Properties predicted by machine learning for materials that may not exist:

At the ML-HSE06 on a learned potential's paths level, Alᵢ diffusion in Ca₃AlP₃ (calcium aluminum phosphide) (Pnma, orthorhombic) (ion charge: 2, path: the easiest) shows an activation energy for migration of 0.84 eV.

At the ML-DFT-r2SCAN level, amorphous Ge₀.₃₁Al₀.₂₈Sc₀.₂₃Si₀.₁₈O₁.₇₅ (remark: a learned potential made the glass) shows an εs of 8.9.

According to ML-r2SCAN with HSE06 band edges, H in an interstitial position (Hᵢ) in Sc₄SnO₇ (scandium tin oxide) (Pmn2₁, orthorhombic) (optimal growth conditions for forming the defect) (remark: further charges may be stable) has a defect formation energy E^f for a mid-gap Fermi level of 0.95 eV.

According to ML-r2SCAN+U, NiAl₄GeO₉ (P-1, triclinic) has a modulus of rigidity of 132 GPa.

At the ML-DFT-PBEsol level, Sc₃HfTa₃Pd₄Sn₄ (R3m, rhombohedral) shows a B0 of 140 GPa.

According to ML-DFT-r2SCAN, the Mn-Al-Fe-Rh compound MnAl₃Fe₃Rh₃ (Immm, orthorhombic) has a plasma energy of 3.41 eV.

At the ML-r2SCAN+rVV10 level, amorphous Ge48B27Fe25 oxide (remark: a learned potential made the glass) shows a formation energy of -2.02 eV/atom.

According to ML-DFT-r2SCAN, Co3Ni on amorphous ZrO2 (remark: a learned potential made the glass) has a work of separation W_sep without relaxation of 1.94 J/m².

At the ML-DFT-r2SCAN level, the Ba-Mg-Au-Al compound BaMgAuAl₂ (Imm2, orthorhombic) shows a B0 of 54 GPa.

At the ML-r2SCAN+rVV10 with HSE06 band edges level, a Mg-for-Na substitution (Mg(Na)) in Na₂Se (sodium selenide) (Fm-3m, cubic) (remark: further charges may be stable) shows a trap level Et − Ev (0/+1) of 2.95 eV.

At the ML-DFT-r2SCAN level, the Y-Sr compound Y₇Sr₃ (P6₃mc, hexagonal) shows a predicted energy band gap of 0.00 eV.

According to an ML model of the study of a defect (r2SCAN, against HSE06's band edges), S in an interstitial position (Sᵢ) in norbergite-type Al₃BO₆ (remark: further charges may be stable) has a formation energy of the defect with the Fermi level at mid-gap, under growth conditions that favour it of 7.96 eV.

According to ML-DFT-HSE06, a Mn-for-Zn substitution (Mn(Zn)) in YZn₃N₃ (yttrium zinc nitride) (P6₃/mmc, hexagonal) (remark: further charges may be stable) has a trap level Et − Ev (0/+1) of 0.71 eV.

At the ML-HSEsol level, PbSeO3 (P21/c) shows a predicted energy band gap of 4.51 eV.

According to ML-DFT-r2SCAN, a neutral O-site vacancy (V(O)) in ordered Sr₀.₂₅Ba₀.₇₅O (Cmmm, orthorhombic) (oxygen chemical potential at its upper limit) has a defect formation energy of 6.02 eV.

According to ML-DFT-r2SCAN, double perovskite LiLa₂NbO₆ has a ΔEf of -3.34 eV/atom.